Rough figures, taken from calculations and perturbed at random.

The approximate DFT-HSE06 number for the migration barrier (along [0 0 1]) of vacancy-assisted diffusion of substitutional Sn on Ge sites in rutile germanium(IV) oxide (No. 136, q=-4) is 2.91 eV.
The entry for migration of the H interstitial in nickel records the approximate DFT-r2SCAN migration barrier (in all three dimensions) as 0.3 eV.
For reference, the approximate DFT-r2SCAN migration barrier (along [0 1 0]) for N migration by the interstitial mechanism in InGaZnO4 (P2/m, ordered crystalline, charge +3) is 0.86 eV.
[approximate DFT-r2SCAN] The migration barrier (along [0 1 0]) for migration of the Pd interstitial in θ-aluminum(III) oxide (No. 12, q=+2) is 0.85 eV.
When migration of the Ge interstitial in anatase titanium(IV) oxide (No. 141, q=+4) is treated with approximate DFT-HSE06, the migration barrier (in all three dimensions) is about 1.62 eV.
Evaluating the migration barrier (within the (0 0 1) plane) for Zr migration by the interstitial mechanism in GaN (P63mc, wurtzite, charge +4) (remark: In r2SCAN a form with the displaced host atom further from the guest, or the host further rearranged, lies up to 0.2 eV below the lowest compact form) with approximate DFT-r2SCAN gives about 1.41 eV.
Applied to Cu migration by the interstitial mechanism in LaAlO3 (R-3c, rhombohedral, charge +1), approximate DFT-HSE06 gives the migration barrier (in all three dimensions) as about 1.5 eV.
The entry for migration of the Ti interstitial in zircon-type hafnium(IV) silicate (No. 141, q=+2, unpaired electrons: 2) records the approximate DFT-HSE06 migration barrier (along [0 0 1]) as 0.05 eV.
Density functional theory with approximate DFT-HSE06 puts the migration barrier (in all three dimensions) for vacancy-assisted diffusion of substitutional F on N sites in zinc-blende boron nitride (No. 216, q=+3) (remark: The guest and the vacancy have formal charges of one sign, so they may repel, and be kept together only by the definition) at 5.7 eV.
When migration of the S interstitial in aluminium arsenide (q=-2) is treated with approximate DFT-HSE06, the migration barrier (in all three dimensions) is 1.60 eV.
For vacancy-assisted diffusion of substitutional La on Sc sites in bixbyite scandium sesquioxide (No. 206, q=-3), the approximate DFT-HSE06 migration barrier (in all three dimensions) is about 3.3 eV.
Within the approximate DFT-r2SCAN approximation, the migration barrier (in all three dimensions) for migration of the P interstitial in rhombohedral lanthanum aluminium oxide (No. 167, q=+5) (remark: r2SCAN's barrier changed by +0.54 eV from the smaller supercell to the larger, so it may not be converged in the cell's size) takes the value about 1.98 eV.
